compound & symmetry & system & method & remark & result \\
\hline
Pt(001)/Si-terminated Mo$_5$Si$_3$(110) interface & - & - & ML-r²SCAN+rVV10 & this method failed a lab check & work of separation 4.55 J/m² \\
Mo1 O6 Y3(10$\bar{1}$1) & R$\bar{3}$ & from the bulk band edges & ML-HSE & - & ionization energy 4.34 eV \\
Au1 Pt1(0001) & P$\bar{3}$m1 & - & ML-r²SCAN & - & surface energy 0.99 J/m² \\
K3 O1 Sb1(100) & P$\bar{1}$ & - & ML-r²SCAN+rVV10 & - & surface energy 0.29 J/m² \\
amorphous Hf65Mg33Al2 oxide & - & - & ML-r²SCAN+rVV10 & a learned potential made the glass & formation energy -3.52 eV/atom \\
Mo1 O6 Zn3 & Pban & N incorporated on the O sublattice (NO) & ML-r²SCAN with HSE06 band edges & further charges may be stable & transition level above valence band (0/-1) 1.09 eV \\
P1 Pt1 S2 Tl1 & P$\bar{4}$ & - & ML-r²SCAN & - & hole mass 0.64 m_e \\
Cs1 Li1 Se2 & C2/m & - & ML-r²SCAN & - & bulk modulus 17.4 GPa \\
TlZn2Ga6AgSe5 & I-42m & - & ML-r²SCAN & - & estimated band gap 0.00 eV \\
GaAlP2 & P-4m2 & - & ML-r²SCAN & - & mean lattice thermal conductivity with one isotope of each element at 300 K by the Boltzmann equation in r2SCAN 55 W/(m K) \\
Br5 Ga1 Rb4 & I4 & - & ML-rev-vdW-DF2 & - & formation energy -1.52 eV per atom \\
Cl4 Fe2 O4 Pb1 Zr1 & R$\bar{3}$ & - & ML-r²SCAN+U+rVV10 & - & bulk modulus 34.1 GPa \\
Mo1 O10 Ti1 V2(001) & P4 & from the bulk band edges & ML-r²SCAN+U & - & ionization energy 8.45 eV \\
Be1 O3 Sr2 & P4/mnc & - & ML-r²SCAN+rVV10 & - & electron effective mass 0.58 electron masses \\
amorphous aluminum strontium silicon scandium oxide (Sr/(Al+Sr+Si+Sc) = 0.12, Si/(Al+Sr+Si+Sc) = 0.07, Sc/(Al+Sr+Si+Sc) = 0.03) & - & - & ML-r²SCAN & a learned potential made the glass & estimated gap with tail states 4.16 eV \\
Au2 Mo1 O6 & I4$_1$/acd & - & ML-r²SCAN+U, with HSE06's ε∞ & - & static dielectric constant 6.6 \\
Ba1 Ge1 Na2 O4 & I$\bar{4}$2m & - & ML-r²SCAN & - & formation energy -2.25 eV per atom \\
I6 Sr1 Tl4 & Pbam & - & ML-r²SCAN and r²SCAN+rVV10 & - & electronic permittivity 5.12 \\
Co4 Ge2 Ni7 V5 & P$\bar{3}$m1 & - & ML-GGA-PBEsol & - & formation energy -0.24 eV per atom \\
Ca2 O6 Sr1 W1 & R3 & - & ML-HSE & - & static dielectric constant 15.8 \\
Ce3 Li14 O14 Rb2 & Immm & - & ML-r²SCAN & - & shear modulus 42.8 GPa \\
amorphous Hf41Sc39Ta20 oxide & - & - & ML-r²SCAN+rVV10 & a learned potential made the glass & Young's modulus 134 GPa \\
Hf1 Na2 Ni1 O4 & P2/m & - & ML-r²SCAN & - & formation energy -2.42 eV per atom \\
Au(111)/Ta$_2$O$_5$(110) interface & - & - & ML-r²SCAN+rVV10 & this method failed a lab check & work of separation 0.74 J/m² \\
Si6 V3 Zr2(131) & Cmmm & - & ML-r²SCAN & - & surface energy 1.94 J/m² \\
Ba2 Mg1 O6 Te1 & C2/m & - & ML-HSE & - & electronic permittivity 3.57 \\
Co1 S6 Sc2 Sr1(101) & Cm & - & ML-r²SCAN & - & work function 5.61 eV \\
Ho3MgP2ClO10 & P21 & - & ML-r²SCAN+rVV10 & - & formation energy -3.34 eV per atom \\
Ca3 La2 O10 Si2 & Cmce & N interstitial (N$_{i}$) & an ML model of the study of a defect (r²SCAN, against HSE06's band edges) & further charges may be stable & defect's formation energy in mid-gap, under the growth that favours it 4.66 eV \\
Hf2 Mg3 Rh3 Zr1(100) & C2 & - & ML-r²SCAN & - & work function 3.54 eV \\
Ca1 Ce1 O6 Sr1 Y1(100) & Pc & - & ML-r²SCAN & - & surface energy 0.98 J/m² \\
Ni1 O4 Sc2 & Fd$\bar{3}$m & - & ML-HSEsol & - & estimated band gap 4.36 eV \\